Machine-learning estimates for real and hypothetical materials (not calculations).

ML-DFT (r2SCAN) run on orthorhombic Sn2NiSc (Cmcm), paired Sn-on-Sc and Sc-on-Sn antisites, charge: 0 finished: swap energy ΔE_swap for two nearby atoms = 1.6 eV
ML-DFT (r2SCAN) run on Sr2ZrSiO6 (I4/m), Si and Zr on each other's sites, charge: 0 finished: swap energy ΔE_swap for two nearby atoms = 2.8 eV
ML-DFT (r2SCAN) run on hexagonal Zn6ZrY2 (P6/mmm), paired Zr-on-Zn and Zn-on-Zr antisites, charge: 0 finished: swap energy ΔE_swap for two nearby atoms = 1.8 eV
ML-DFT (r2SCAN) run on Sc2Ge2O7 (Fd-3m), Ge and Sc on each other's sites, charge: 0 finished: swap energy ΔE_swap for two nearby atoms = 3.0 eV
ML-DFT (r2SCAN) run on rhombohedral Fe5VNa7O13 (R32), paired O-on-Na and Na-on-O antisites, charge: 0 finished: swap energy ΔE_swap for two nearby atoms = 3.3 eV
ML-DFT (r2SCAN) run on LiInMn4Se8 (F-43m), Li and In on each other's sites, charge: 0 finished: swap energy ΔE_swap for two nearby atoms = 0.3 eV
ML-r2SCAN+rVV10 run on TiGeTe4 (Cmc21), Ge and Ti on each other's sites, charge: 0 finished: swap energy ΔE_swap for two nearby atoms = 1.0 eV
ML-DFT (r2SCAN) run on hexagonal Ni3Sr (P6_3/mmc), paired Ni-on-Sr and Sr-on-Ni antisites, charge: 0 finished: swap energy ΔE_swap for two nearby atoms = 4.0 eV
ML-DFT (r2SCAN) run on Zr2RuZn3 (R-3m), Zr and Zn on each other's sites, charge: 0 finished: swap energy ΔE_swap for two nearby atoms = 1.3 eV
ML-DFT (r2SCAN) run on Mo3Pd2C (P4132), Mo and Pd on each other's sites, charge: 0 finished: swap energy ΔE_swap for two nearby atoms = 1.6 eV
ML-DFT (r2SCAN) run on tetragonal Sn3Sb (P-4m2), paired Sb-on-Sn and Sn-on-Sb antisites, charge: 0 finished: swap energy ΔE_swap for two nearby atoms = -0.1 eV
ML-DFT (r2SCAN) run on rhombohedral IrCa2B (R3m), paired Ca-on-Ir and Ir-on-Ca antisites, charge: 0 finished: swap energy ΔE_swap for two nearby atoms = 3.7 eV
ML-DFT (r2SCAN) run on orthorhombic AlZr3B4 (Pmmm), paired Zr-on-Al and Al-on-Zr antisites, charge: 0 finished: swap energy ΔE_swap for two nearby atoms = 2.3 eV
ML-DFT (r2SCAN) run on Y2TiMoO8 (I-4), Mo and Ti on each other's sites, charge: 0 finished: swap energy ΔE_swap for two nearby atoms = 1.6 eV
ML-DFT (r2SCAN) run on monoclinic Zn7CaTe8O32 (C2), paired Ca-on-Zn and Zn-on-Ca antisites, charge: 0 finished: swap energy ΔE_swap for two nearby atoms = 1.2 eV
ML-DFT (r2SCAN) run on tetragonal AgPS3 (P4_2/mnm), paired P-on-S and S-on-P antisites, charge: 0 finished: swap energy ΔE_swap for two nearby atoms = 3.4 eV
ML-DFT (r2SCAN) run on MnTi2O4 (I41/a), Ti and Mn on each other's sites, charge: 0 finished: swap energy ΔE_swap for two nearby atoms = 0.7 eV
ML-DFT (r2SCAN) run on orthorhombic Ga2InBaGe (Imm2), paired Ba-on-Ga and Ga-on-Ba antisites, charge: 0 finished: swap energy ΔE_swap for two nearby atoms = 2.9 eV
ML-DFT (r2SCAN) run on tetragonal BeAg3Te4 (I-42m), paired Ag-on-Be and Be-on-Ag antisites, charge: 0 finished: swap energy ΔE_swap for two nearby atoms = 0.1 eV
ML-DFT (r2SCAN) run on tetragonal RuBa3O5 (P4/ncc), paired Ba-on-O and O-on-Ba antisites, charge: 0 finished: swap energy ΔE_swap for two nearby atoms = 6.5 eV
ML-DFT (r2SCAN) run on trigonal TiZnN2 (P3m1), paired Zn-on-Ti and Ti-on-Zn antisites, charge: 0 finished: swap energy ΔE_swap for two nearby atoms = 0.6 eV
ML-DFT (r2SCAN) run on orthorhombic RhMo3B3 (Cmcm), paired Mo-on-Rh and Rh-on-Mo antisites, charge: 0 finished: swap energy ΔE_swap for two nearby atoms = 1.5 eV
ML-DFT (r2SCAN) run on tetragonal ZnBaAsF (P4/nmm), paired Ba-on-Zn and Zn-on-Ba antisites, charge: 0 finished: swap energy ΔE_swap for two nearby atoms = 5.7 eV
ML-DFT (r2SCAN) run on orthorhombic Co2V2O5 (Ima2), paired Co-on-V and V-on-Co antisites, charge: 0 finished: swap energy ΔE_swap for two nearby atoms = 0.7 eV